Estimated by a model fitted to DFT

| Compound | Theory | Remark | Interfacial work of separation [J/m^2] |
|---|---|---|---|
| P4mm PbTiO3(100)/P4/nmm NdOBr(001) interface | ML-predicted r2SCAN+rVV10 | - | 0.5 |
| Fm-3m VH2(111)/I4/mmm In(001) interface | ML-predicted r2SCAN+rVV10 | - | 1.17 |
| Fd-3m YRh2(111) on R-3m Y2C(0001) | ML-predicted r2SCAN+rVV10 | - | 2.42 |
| CuAu(101) on Ti-terminated tetragonal perovskite-structured PbTiO3(100) | ML-predicted r2SCAN+rVV10 | this method failed a lab check: a work of adhesion's change between two substrates | 0.97 |